compound & symmetry & system & method & remark & transition level above valence band (0/-1) [eV] \\
\hline
Pb$_{3}$MgSe$_{4}$ & R$\bar{3}$m & Li at the Pb position (Li$_\text{Pb}$) & ML-r²SCAN+rVV10 with HSE06 band edges & further charges may be stable & 0.0 \\